{"formula": "Na2BaNb2O7", "sg": "I4/mmm", "xc": "ML-r2SCAN", "estimated lowest direct bandgap including spin-orbit interaction [eV]": 2.56}